Output of a DFT surrogate for real and hypothetical materials:

1. ScSbTe₃ (P1̄, no. 2): ML-r2SCAN+D4 formation energy from the elements -0.76 eV atom⁻¹
2. C₁₃H₉IN₂O₆ (P1̄, no. 2): ML-HSE06 estimated Eg 3.05 eV
3. Ca₂PdGe₃ (P6/mmm, no. 191): ML-r2SCAN bulk resistivity at room temperature 31.1 micro-ohm cm
4. β-Al0.75In0.5Ga0.75O3/β-In0.5Ga1.5O3 on β-In0.25Ga1.75O3(010): an ML model of a dielectric-dependent hybrid + spin-orbit coupling (remark: this method failed a lab check) CBO (second layer relative to the first layer) -0.45 eV
5. amorphous Zr54Ti34Sc12 oxide: ML-r2SCAN+rVV10 (remark: a learned potential made the glass) density 4.84 g/cc
6. cubic InP(110) on cubic CaSe(100): ML-r2SCAN+rVV10 with HSE06 band edges VBO (film relative to the substrate) 0.43 eV
7. orthorhombic Cr₃C₂(001)/orthorhombic Sr₂In₂O₅(100): ML-r2SCAN+rVV10 with HSE06 band edges (remark: this method failed a lab check) barrier height ΦBn 0.41 eV
8. a-Al₂O₃-SrO-SiO₂ (molar ratio 48.1:41.5:10.4): ML-r2SCAN+rVV10 (remark: a learned potential made the glass) elastic modulus (E) 90 GPa
9. film of Ba₃Au on a-HfSiO₄: ML-r2SCAN (remark: a learned potential made the glass; this method failed a lab check) effective work function 3.63 eV
10. PtAu₃Zn₈ (Fmmm, no. 69): ML-r2SCAN plasma frequency ωp 7.19 eV
11. crystalline Mo3ZrN4 on amorphous HfO2 with 4.5 O/nm² between them: ML-r2SCAN (remark: a learned potential made the glass) unrelaxed W_sep 4.16 J/m^2
12. a-Te₆₉Si₂₅Ga₆: ML-r2SCAN (remark: a learned potential made the glass) static relative permittivity 12.3
13. Lu17Al6MoO36 (P1), (010) surface: ML-r2SCAN surface energy σ 1.59 J/m^2
14. ZrCuZnSb (P4/nmm, no. 129), (100) facet: ML-r2SCAN work function Φ 4.23 eV
15. Li₂GaBS₄ (I4̄, no. 82): ML-r2SCAN formation energy from the elements -1.04 eV atom⁻¹
16. HgCd₂Se₃ (Cc, no. 9), antisite Hg on the Cd sublattice (Hg_Cd), at the allowed chemical potentials that minimize its formation energy: ML-r2SCAN+rVV10 with HSE06 band edges (remark: further charges may be stable) midgap formation energy 0.07 eV